Estimated by a model fitted to DFT

Crystal	Theory	Remark	W_sep [J/m^2]
cubic Ag(111) on top of cubic TiW(110) [bcc (110)]	ML-predicted r2SCAN+rVV10	-	2.9
hexagonal Ti2AlN(0001) on top of triclinic Bi4O7(010)	ML-predicted r2SCAN+rVV10	this method failed a lab check: work of separation	3.8
Al(001) on YF3(001) (β-YF3 structure)	ML-predicted r2SCAN+rVV10	this method failed a lab check: a work of adhesion's change between two substrates	0.6
rhombohedral Bi2Te2S(0001) on top of trigonal SrGeTeO6(11-22)	ML-predicted r2SCAN+rVV10	-	0.3
hexagonal Ru(0001) on top of tetragonal MoO2(001)	ML-predicted r2SCAN+rVV10	-	2.4
cubic Pt(100) on top of cubic ZnTe(110)	ML-predicted r2SCAN+rVV10	this method failed a lab check: work of separation	2.2
hexagonal YGa2(10-11) on top of cubic HfRu(100)	ML-predicted r2SCAN+rVV10	-	3.6
orthorhombic Cr3C(010) on top of rhombohedral InF3(01-12)	ML-predicted r2SCAN+rVV10	this method failed a lab check: work of separation	2.3